Estimated by a model fitted to DFT

Calculations on niobium(100)/zinc antimonate (100) with ML-estimated r2SCAN+rVV10 (remark: this method failed a lab check: work of separation) yield a work per unit area to separate the interface into two free surfaces of 3.95 J/m². Calculations on trinickel phosphide (100)/Ca$_{4}$As$_{2}$O(001) with ML-estimated r2SCAN+rVV10 (remark: this method failed a lab check: work of separation) yield a work per unit area to separate the interface into two free surfaces of 1.78 J/m². With ML-estimated r2SCAN+rVV10, we obtain for titanium carbide (100)/VIr$_{3}$(100) a work per unit area to separate the interface into two free surfaces of 4.48 J/m². Calculations on RbLuS$_{2}$(10$\bar{1}$4)/praseodymium oxytelluride (103) with ML-estimated r2SCAN+rVV10 yield a work per unit area to separate the interface into two free surfaces of 0.99 J/m². With ML-estimated r2SCAN+rVV10, we obtain for Fm-3m MgS(100) on P4/nmm BiOF(001) a work per unit area to separate the interface into two free surfaces of 1.26 J/m². With ML-estimated r2SCAN+rVV10, we obtain for Im-3m Fe(110) on I-42m Cu2CdGeSe4(103) (remark: this method failed a lab check: work of separation) a work per unit area to separate the interface into two free surfaces of 2.36 J/m². With ML-estimated r2SCAN+rVV10, we obtain for BaMg$_{2}$P$_{2}$(0001)/BaAgP(0001) a work per unit area to separate the interface into two free surfaces of 1.25 J/m². With ML-estimated r2SCAN+rVV10, we obtain for Fm-3m Cu(100) on Pnnm Ti2Se(100) a work per unit area to separate the interface into two free surfaces of 2.97 J/m². With ML-estimated r2SCAN+rVV10, we obtain for P-4m2 Si3Ge(110) [diamond structure (100)] on P63/mmc MoS2(0001) a work per unit area to separate the interface into two free surfaces of 0.21 J/m². Calculations on SrTl(100)/silicon carbide (110) (F$\bar{4}$3m) with ML-estimated r2SCAN+rVV10 (remark: this method failed a lab check: work of separation) yield a work per unit area to separate the interface into two free surfaces of 1.85 J/m². Calculations on Zr$_{3}$Te(100)/Cu$_{2}$HgGeS$_{4}$(001) with ML-estimated r2SCAN+rVV10 (remark: this method failed a lab check: work of separation) yield a work per unit area to separate the interface into two free surfaces of 2.67 J/m². With ML-estimated r2SCAN+rVV10, we obtain for Ti$_{5}$Se$_{4}$(110)/hafnium diboride (10$\bar{1}$1) a work per unit area to separate the interface into two free surfaces of 1.55 J/m². With ML-estimated r2SCAN+rVV10, we obtain for rubidium hydride (110)/cubic cadmium selenide (110) a work per unit area to separate the interface into two free surfaces of 1.07 J/m². Calculations on lanthanum bismuthide (100)/zirconium(0001) with ML-estimated r2SCAN+rVV10 yield a work per unit area to separate the interface into two free surfaces of 1.94 J/m². Calculations on t-HfO$_{2}$(001)/bismuth oxyfluoride (001) with ML-estimated r2SCAN+rVV10 yield a work per unit area to separate the interface into two free surfaces of 1.33 J/m². Calculations on lithium(100)/yttrium pyrogermanate (001) with ML-estimated r2SCAN+rVV10 (remark: this method failed a lab check: work of separation) yield a work per unit area to separate the interface into two free surfaces of 1.23 J/m². Calculations on dinickel silicide (001)/aluminum nitride (11$\bar{2}$0) with ML-estimated r2SCAN+rVV10 (remark: this method failed a lab check: work of separation) yield a work per unit area to separate the interface into two free surfaces of 2.18 J/m². Calculations on Im-3m Na(111) on R-3m B13C2(0001) with ML-estimated r2SCAN+rVV10 yield a work per unit area to separate the interface into two free surfaces of 1.99 J/m². Calculations on Pd$_{3}$S(111)/arsenic telluride (201) with ML-estimated r2SCAN+rVV10 (remark: this method failed a lab check: work of separation) yield a work per unit area to separate the interface into two free surfaces of 1.72 J/m². Calculations on Pm-3m SmRh(110) on P63/mmc Re(10-11) with ML-estimated r2SCAN+rVV10 yield a work per unit area to separate the interface into two free surfaces of 3.89 J/m². With ML-estimated r2SCAN+rVV10, we obtain for tantalum dioxide (100)/scandium monogermanide (010) a work per unit area to separate the interface into two free surfaces of 1.48 J/m². With ML-estimated r2SCAN+rVV10, we obtain for lanthanum oxybromide (001)/RbSmS$_{2}$(0001) a work per unit area to separate the interface into two free surfaces of 0.18 J/m². With ML-estimated r2SCAN+rVV10, we obtain for KErTe$_{2}$(11$\bar{2}$0)/calcium fluoride (111) a work per unit area to separate the interface into two free surfaces of 0.46 J/m². Calculations on PtCoO$_{2}$(01$\bar{1}$2)/hafnium monosilicide (001) with ML-estimated r2SCAN+rVV10 yield a work per unit area to separate the interface into two free surfaces of 2.63 J/m².